Crystal; Symmetry; Method; Result
Ba4Sb2TeO12; R3m; ML-HSE06; ε∞ 3.73
Ba6LiTi3RhO14; P4/nmm; ML-r²SCAN and HSE06; ε∞ 4.62
beryllium sulfide; P42/mnm; ML-r2SCAN; electronic part of the relative permittivity at the r²SCAN level 4.70
V2O4(OH); C2/m; ML-HSE06; ε∞ 4.80
Ga2ZrO5; P21/c; ML-HSE06; ε∞ 3.80
strontium orthostannate; I4/mmm; ML-r²SCAN0; ε∞ 3.35
AlCr2TcO6; R3; ML-r²SCAN+U and HSE06; ε∞ 5.28
LiLaO2; P21/c; ML-r2SCAN; electronic part of the relative permittivity at the r²SCAN level 4.11
KAg2AsO4; I-42m; ML-HSE06; ε∞ 3.38
Ba3PaSe6; C2/m; ML-HSE06; ε∞ 5.40
CaAc2PtO6; P21/c; ML-HSE06; ε∞ 4.49
CrGe4WO10; Pbam; ML-r2SCAN; electronic part of the relative permittivity at the r²SCAN level 5.11